Machine-learning estimates, not calculations

* rhombohedral LaAlO3(10-14)/trigonal Te(10-10): estimated r2SCAN+rVV10 work of separation 0.39 J/m²
* Pnnm PtGe2(101) on F-43m AlP(110): estimated r2SCAN+rVV10 (remark: this method failed a lab check: work of separation) work of separation 1.39 J/m²
* I4/mmm TaNi2(001) on Fm-3m PbS(100): estimated r2SCAN+rVV10 (remark: this method failed a lab check: work of separation) work of separation 2.18 J/m²
* cubic LuS(100)/cubic NbN(100): estimated r2SCAN+rVV10 work of separation 1.56 J/m²
* cubic BN(110)/orthorhombic ZnSb(010): estimated r2SCAN+rVV10 work of separation 0.38 J/m²
* P6/mmm BaAg5(10-10) on Fm-3m SrF2(111): estimated r2SCAN+rVV10 (remark: this method failed a lab check: work of separation) work of separation 0.46 J/m²
* TiO2(100) [P4_2/mnm]/trigonal MgI2(0001): estimated r2SCAN+rVV10 work of separation 0.21 J/m²
* tetragonal MoSi2(001)/tetragonal PbF4(001): estimated r2SCAN+rVV10 (remark: this method failed a lab check: work of separation) work of separation 3.38 J/m²
* cubic Ca(100)/hexagonal Ru(10-10): estimated r2SCAN+rVV10 work of separation 2.63 J/m²
* cubic PrPt2(110)/monoclinic Al2O3(100): estimated r2SCAN+rVV10 (remark: this method failed a lab check: work of separation) work of separation 0.85 J/m²
* cubic ScB12(111)/cubic CdTe(111)B: estimated r2SCAN+rVV10 (remark: this method failed a lab check: work of separation) work of separation 1.23 J/m²
* Pnma NdGaO3(110) on P63mc AlN(11-20): estimated r2SCAN+rVV10 work of separation 2.48 J/m²